Hf3Ni8Sc5 in Pm-3m, (221) surface
functional: ML-r²SCAN
surface energy: 1.73 J/m2

Au2Be11Pd13 in Cmmm, (010) surface
functional: ML-RPBE
adsorption energy of N by RPBE: 2.23 eV

CaIr2Si2 in P4/nmm, (102) surface
functional: ML-r²SCAN
surface energy: 1.61 J/m2

tetragonal Ga2Te5(100) on a hexagonal MoTe2(0001) substrate
functional: ML-r2SCAN+rVV10 with HSE06 band edges
valence offset (film less substrate): -0.73 eV